Rough figures, taken from calculations and perturbed at random

[approximate HSE06 hybrid DFT] alpha-aluminum(III) oxide, C_Al-Cl_O associate (remark: C_Al–Cl_O(-2) can rearrange into a lower defect; C_Al–Cl_O(-2) has rearranged away from the named sites; C_Al–Cl_O can rearrange into a lower defect): transition level ε(0/2−) measured from the VBM = 5.35 eV
[approximate HSE06 hybrid DFT] HfO2 (Pca21), Si on Hf's site next to Zr on Hf's site: transition level ε(0/−) measured from the VBM = 5.45 eV